crystalline Zr3NbN4 on amorphous ZrO2 | ML-r2SCAN (remark: a learned potential made the glass; this method failed a lab check) | effective work function: 3.5 eV
crystalline Zr₃Nb/a-ZrO₂ gate stack | ML-r2SCAN (remark: a learned potential made the glass; this method failed a lab check) | effective work function: 3.6 eV
crystalline IrW/a-ZrO₂ gate stack, interfacial oxygen 7 nm⁻² | ML-r2SCAN (remark: a learned potential made the glass; this method failed a lab check) | effective work function: 5.1 eV
largely disordered SrZr/a-ZrO₂ gate stack | ML-r2SCAN (remark: a learned potential made the glass; this method failed a lab check) | effective work function: 3.5 eV
crystalline Nb₃Ru/a-Al₂O₃ gate stack, interfacial oxygen 7 nm⁻² | ML-r2SCAN (remark: a learned potential made the glass; this method failed a lab check) | effective work function: 4.5 eV
HfCd on amorphous HfO2 | ML-r2SCAN (remark: a learned potential made the glass; this method failed a lab check) | effective work function: 3.5 eV
crystalline Bi₃W/a-HfO₂ gate stack, interfacial oxygen 4.5 nm⁻² | ML-r2SCAN (remark: a learned potential made the glass; this method failed a lab check) | effective work function: 4.7 eV
SiLa/a-ZrO₂ gate stack | ML-r2SCAN (remark: a learned potential made the glass; this method failed a lab check) | effective work function: 3.6 eV
largely disordered Al3Ta on amorphous ZrO2 | ML-r2SCAN (remark: a learned potential made the glass; this method failed a lab check) | effective work function: 3.7 eV
Ta₃Ag/a-SiO₂ gate stack | ML-r2SCAN (remark: a learned potential made the glass; this method failed a lab check) | effective work function: 3.9 eV
BiW/a-ZrO₂ gate stack | ML-r2SCAN (remark: a learned potential made the glass; this method failed a lab check) | effective work function: 4.3 eV
Hf3Y on amorphous SiO2 | ML-r2SCAN (remark: a learned potential made the glass; this method failed a lab check) | effective work function: 3.3 eV
largely disordered ScV/a-SiO₂ gate stack | ML-r2SCAN (remark: a learned potential made the glass; this method failed a lab check) | effective work function: 3.2 eV
Al3Ba on amorphous HfO2 | ML-r2SCAN (remark: a learned potential made the glass; this method failed a lab check) | effective work function: 3.3 eV
crystalline Sc on amorphous Al2O3 | ML-r2SCAN (remark: a learned potential made the glass; this method failed a lab check) | effective work function: 3.4 eV
AlMn/a-HfO₂ gate stack | ML-r2SCAN (remark: a learned potential made the glass; this method failed a lab check) | effective work function: 3.5 eV
InLa on amorphous HfO2 | ML-r2SCAN (remark: a learned potential made the glass; this method failed a lab check) | effective work function: 3.3 eV
crystalline MoZrC₂/a-HfSiO₄ gate stack, interfacial oxygen 2 nm⁻² | ML-r2SCAN (remark: a learned potential made the glass; this method failed a lab check) | effective work function: 4.2 eV
Cd3Si on amorphous HfO2 with 2 O/nm² between them | ML-r2SCAN (remark: a learned potential made the glass; this method failed a lab check) | effective work function: 4.3 eV
crystalline Ru₃Hf/a-HfSiO₄ gate stack | ML-r2SCAN (remark: a learned potential made the glass; this method failed a lab check) | effective work function: 4.4 eV
crystalline Hf₃WC₄/a-ZrO₂ gate stack, interfacial oxygen 4.5 nm⁻² | ML-r2SCAN (remark: a learned potential made the glass; this method failed a lab check) | effective work function: 3.6 eV
crystalline Mo3Mn on amorphous ZrO2 | ML-r2SCAN (remark: a learned potential made the glass; this method failed a lab check) | effective work function: 4.0 eV
crystalline Ti3Mo on amorphous HfSiO4 | ML-r2SCAN (remark: a learned potential made the glass; this method failed a lab check) | effective work function: 4.0 eV
largely disordered BeZn on amorphous HfO2 | ML-r2SCAN (remark: a learned potential made the glass; this method failed a lab check) | effective work function: 3.6 eV